Surrogate-model predictions

surrogate r2SCAN+rVV10 run on body-centered cubic molybdenum(110) deposited on cubic scandium dodecaboride (110) finished: ideal work of separation = 4.67 J/m²
surrogate r2SCAN+rVV10 run on P4/nmm WO3(001) on Pm-3m Rb3AuO(100) finished: ideal work of separation = 1 J/m²